ML-r2SCAN+rVV10 gives Si₂N₂O(100) with a PdTe₂(0001) overlayer, fit 3 (remark: this method failed a lab check) an ideal work of separation (W_sep) of 1.2 J m⁻².
ML-r2SCAN+rVV10 predicts that SrCl₂(111) with a CaMg₂Sb₂(0001) overlayer (remark: this method failed a lab check) has an ideal work of separation (W_sep) of 0.4 J m⁻².
ML-r2SCAN+rVV10 gives Cmcm YGe(111) on Fm-3m TiC(100) (remark: this method failed a lab check) an ideal work of separation (W_sep) of 2.0 J m⁻².
ML-r2SCAN+rVV10 gives tetragonal BaTiO₃(110) with a CaCl₂(010) overlayer (remark: this method failed a lab check) an ideal work of separation (W_sep) of 1.2 J m⁻².